Values estimated by a neural network for real and hypothetical materials (not calculations).

Calculations on P on Al's site in AlPO4 (space group Cmcm) with ML-r²SCAN with HSE06 band edges (remark: further charges may be stable) yield a transition level below conduction band (+1/0) of 4.01 eV.
With ML-r²SCAN+rVV10 with HSE06 band edges, we obtain for the V(Al) defect in AlIBr6 (space group P2_1) (remark: further charges may be stable) a transition level below conduction band (+1/0) of 2.09 eV.
With ML-HSE06, we obtain for the Cr(Mg) defect in magnesium diselenite (space group Pbcn) (remark: further charges may be stable) a transition level below conduction band (+1/0) of 2.05 eV.
Calculations on the Ge(Al) defect in Ca2AlGeP (space group P2_1/m) with ML-r²SCAN+rVV10 with HSE06 band edges (remark: further charges may be stable) yield a transition level below conduction band (+1/0) of 0.06 eV.